Q: What does ML-DFT (r2SCAN) give for tetragonal Ta$_5$WMn$_4$ (#123)?
A: The average phonon frequency is 186 cm⁻¹.

Task: estimate the ML-r2SCAN+rVV10 result for monoclinic BiSb$_3$Se$_6$ (#11).
Answer: average phonon frequency 109 cm⁻¹

Q: What does ML-DFT (r2SCAN) give for BaLa2O4 (Fd-3m)?
A: The average phonon frequency is 230 cm⁻¹.

Q: What does ML-DFT (r2SCAN) give for rhombohedral Np$_2$Pa$_{12}$AlN$_{25}$ (#148)?
A: The average phonon frequency is 324 cm⁻¹.

Q: What does ML-DFT (r2SCAN) give for tetragonal Rb$_2$NbCl$_5$F (#107)?
A: The average phonon frequency is 153 cm⁻¹.

Task: estimate the ML-DFT (r2SCAN) result for orthorhombic C$_2$O(PO$_4$)$_2$ (#64).
Answer: average phonon frequency 632 cm⁻¹

Q: What does ML-DFT (r2SCAN) give for monoclinic YHfF$_7$ (#4)?
A: The average phonon frequency is 267 cm⁻¹.

Task: estimate the ML-DFT (r2SCAN) result for Sb2MgS4 (C2/m).
Answer: average phonon frequency 190 cm⁻¹